## Zr8NSe3S3 in R-3m
ML-DFT (r2SCAN) results
interband ε2 at 1.5 eV: 25.4

## SrCaNiAs6Pd in R3m, #160
ML-DFT (r2SCAN) results
maximum plasma frequency: 3.39 eV

## LiTl3F6 in P21/c, #14
ML-r²SCAN+rVV10 results
estimated minimum direct energy gap: 3.21 eV

## Zr2Au3Fe in P63/mmc, #194
ML-DFT (r2SCAN) results
interband ε2 at 1.25 eV: 36.7

## AuInSe2 in Pbcn, #60
ML-r²SCAN+rVV10 results
estimated lowest direct bandgap including spin-orbit interaction: 1.71 eV

## La12Al3Sn2Au17 in Cmmm, #65
ML-DFT (r2SCAN) results
stiffness coefficient c44: 19.5 GPa

## Sr3Mg6Ni25Sb3N4 in Pmm2, #25
ML-DFT (r2SCAN) results
interband ε2 at 0.5 eV: 74

## Li2La2MgCd6Si3Rh4 in Cm
ML-DFT (r2SCAN) results
Young's modulus E: 96 GPa

## Ti3PoCl7 in P3m1, #156
ML-r²SCAN+U+rVV10 shifted to the HSE06 gap results
n(E ⊥ c) at 589 nm: 2.49

## NbB(001) [Cmcm] on top of SnO(001) [P4/nmm]
ML-r²SCAN+rVV10 with HSE06 band edges results
remark: this method failed a lab check
hole Schottky barrier: 0.35 eV

## ordered Cs1.5K0.5CdSn in Fdd2, #43
ML-DFT (r2SCAN) results
atomisation energy per atom: 1.72 eV atom⁻¹

## Sr3BPS7 in Pnma, #62, temperature: 300 K
ML-r²SCAN+rVV10 results
median velocity of the phonons responsible for heat conduction: 2.10 km/s

## Y4CS3 in Pm-3m, #221
ML-DFT (r2SCAN) results
stiffness coefficient c44: 49.5 GPa

## Na3Gd(BO3)2 in Pnma
ML-DFT (r2SCAN) results
maximum on-site magnetic moment: 7.1 μ_B

## Ta2Ti3Ir in R-3m, #166
ML-DFT (r2SCAN) results
logarithmic volume derivative of the magnetic moment: 5.16

## BiMnF7 in P21/m, #11
ML-r²SCAN+U results
n-type DOS effective mass: 3.1 m_e

## SmBi2O4Br in P4/mmm, #123
ML-DFT (r2SCAN) results
intensity of the strongest infrared line: 4724 km/mol

## Mg4Pd2In in P63/mmc, #194
ML-DFT (r2SCAN) results
maximum plasma frequency: 5.97 eV

## Ba2V3Sn2O4F13 in P-1
ML-r²SCAN+U and HSE06 results
electronic polarizability volume: 30.6 Å³ per formula unit

## TcO(SeO4) in P-1, #2
ML-r²SCAN shifted to the HSE06 gap results
refractive index along the c axis at 589 nm: 2.96

## BaLa2ZnO5 in I4/mcm, #140
ML-DFT (r2SCAN) results
average speed of sound: 3.30 km/s

## N6H6AgClO4 in Cmcm
ML-r²SCAN+rVV10 results
F_vib including zero-point energy at 50 K: 176.4 meV/atom

## ScZrZn2 in R-3m, #166
ML-DFT (r2SCAN) results
σ_abs/V for a small spherical nanoparticle in water at λ = 700–1350 nm: 4.67 μm²/μm³

## SrAu2SiSe4 in I222, #23, temperature: 300 K
ML-DFT (r2SCAN) results
90% thermal conductivity accumulation frequency: 92 cm^-1